Learned estimates of DFT results for known or invented materials (not simulated directly):

Pm-3m ScPd3(100) on I-42d CuInS2(110) | ML-r2SCAN+rVV10 (remark: this method failed a lab check) | work of separation: 2.01 J/m²
glassy GeTaLaOxNy (Ge:Ta:La = 63:30:7, O:N = 78:22) | ML-HSE06 (remark: a learned potential made the glass) | predicted gap with tail states: 3.70 eV
stack with B oxide between amorphous SiO₂ and amorphous HfO₂ | ML-r2SCAN (remark: a learned potential made the glass; this method failed a lab check; the HfO2 is largely crystalline) | threshold shift: -0.140 V
MnCo₄Sc₃ [P4̄] | ML-r2SCAN | plasma frequency: 2.60 eV
InMg₂AgSe₄ [I4̄2m], Mg-on-In antisite defect | ML-HSE06 (remark: further charges may be stable) | transition level above valence band (0/-1): 0.26 eV
CrLaGeO₅ [C2/c], (110) facet, from the bulk band edges | ML-r2SCAN | ionization potential: 5.32 eV
Ac₂Sn₂O₅ [P4̄m2] | ML-HSE06 | predicted band gap: 1.73 eV
Ti₃Hf₃Si₂C₈ [R3̄m], (011̄5) facet | ML-r2SCAN | work function: 4.15 eV
molybdenum disulfide monolayer covered by Mg₀.₇Hf₀.₃O₁.₃ | ML-r2SCAN with hybrid band edges (remark: a learned potential made the glass; this method failed a lab check) | electron barrier: 3.05 eV
AlPt₄Sc [I4/mmm], (110) facet | ML-r2SCAN | work function: 4.76 eV
amorphous Si68Sr23Y9 oxide | an ML model of a learned potential | density: 3.06 g/cm³
AlCu₂BTe₄ [I4̄], (100) facet | ML-r2SCAN | surface energy: 0.65 J/m²